{"compound": "Ir(111)/single-layer SnSe junction", "method": "ML-r2SCAN+rVV10 with HSE06 band edges", "remark": "this method failed a lab check", "electron barrier [eV]": 0.77}
{"compound": "CoSi2(111)/single-layer InSe junction", "method": "ML-r2SCAN+rVV10 with HSE06 band edges", "remark": "this method failed a lab check", "electron barrier [eV]": 0.74}
{"compound": "AuIn2(111)/single-layer BiOI junction", "method": "ML-r2SCAN+rVV10 with HSE06 band edges", "remark": "this method failed a lab check", "electron barrier [eV]": -0.44}
{"compound": "Cu(100)/single-layer ZrS3 junction", "method": "ML-r2SCAN+rVV10 with HSE06 band edges", "remark": "this method failed a lab check", "electron barrier [eV]": 0.25}
{"compound": "TiSe2/single-layer Bi2Se3 junction", "method": "ML-r2SCAN+rVV10 with HSE06 band edges", "remark": "this method failed a lab check", "electron barrier [eV]": 0.00}
{"compound": "Zr(0001)/single-layer WS2 junction", "method": "ML-r2SCAN+rVV10 with HSE06 band edges", "remark": "this method failed a lab check", "electron barrier [eV]": 0.76}
{"compound": "monolayer WSi2N4 on RhTe2", "method": "ML-r2SCAN+rVV10 with HSE06 band edges", "remark": "this method failed a lab check", "electron barrier [eV]": 2.03}
{"compound": "monolayer WSSe (S side down) on HfTe2", "method": "ML-r2SCAN+rVV10 with HSE06 band edges", "remark": "this method failed a lab check", "electron barrier [eV]": 0.84}
{"compound": "TiSe2/single-layer WSi2N4 junction", "method": "ML-r2SCAN+rVV10 with HSE06 band edges", "remark": "this method failed a lab check", "electron barrier [eV]": 2.32}
{"compound": "Sn(101)/single-layer MoSi2N4 junction", "method": "ML-r2SCAN+rVV10 with HSE06 band edges", "remark": "this method failed a lab check", "electron barrier [eV]": 0.44}
{"compound": "Mo(111)/single-layer TiS3 junction", "method": "ML-r2SCAN+rVV10 with HSE06 band edges", "remark": "this method failed a lab check", "electron barrier [eV]": 0.05}
{"compound": "TaC(100)/single-layer WSi2N4 junction", "method": "ML-r2SCAN+rVV10 with HSE06 band edges", "remark": "this method failed a lab check", "electron barrier [eV]": 0.39}
{"compound": "Bi(01-12)/single-layer Bi2Te3 junction", "method": "ML-r2SCAN+rVV10 with HSE06 band edges", "remark": "this method failed a lab check", "electron barrier [eV]": -0.65}
{"compound": "monolayer SnO on Sb(0001)", "method": "ML-r2SCAN+rVV10 with HSE06 band edges", "remark": "this method failed a lab check", "electron barrier [eV]": 1.86}
{"compound": "Al(111)/single-layer MoTe2 junction", "method": "ML-r2SCAN+rVV10 with HSE06 band edges", "remark": "this method failed a lab check", "electron barrier [eV]": 0.45}
{"compound": "PtTe/single-layer PtTe2 junction", "method": "ML-r2SCAN+rVV10 with HSE06 band edges", "remark": "this method failed a lab check", "electron barrier [eV]": 0.79}
{"compound": "Cu(110)/single-layer HfSe2 junction", "method": "ML-r2SCAN+rVV10 with HSE06 band edges", "remark": "this method failed a lab check", "electron barrier [eV]": 0.18}
{"compound": "Mo(110)/single-layer Bi2Te3 junction", "method": "ML-r2SCAN+rVV10 with HSE06 band edges", "remark": "this method failed a lab check", "electron barrier [eV]": -0.68}
{"compound": "Ni(111)/single-layer GaTe junction", "method": "ML-r2SCAN+rVV10 with HSE06 band edges", "remark": "this method failed a lab check", "electron barrier [eV]": 0.70}
{"compound": "Ru(0001)/single-layer PtTe2 junction", "method": "ML-r2SCAN+rVV10 with HSE06 band edges", "remark": "this method failed a lab check", "electron barrier [eV]": 1.03}
{"compound": "Mo(100)/single-layer HfSe2 junction", "method": "ML-r2SCAN+rVV10 with HSE06 band edges", "remark": "this method failed a lab check", "electron barrier [eV]": 0.24}
{"compound": "IrTe2/single-layer Bi2Se3 junction", "method": "ML-r2SCAN+rVV10 with HSE06 band edges", "remark": "this method failed a lab check", "electron barrier [eV]": -0.40}
{"compound": "Rh(110)/single-layer Bi2Se3 junction", "method": "ML-r2SCAN+rVV10 with HSE06 band edges", "remark": "this method failed a lab check", "electron barrier [eV]": -0.49}
{"compound": "As(01-12)/single-layer BiOBr junction", "method": "ML-r2SCAN+rVV10 with HSE06 band edges", "remark": "this method failed a lab check", "electron barrier [eV]": -0.21}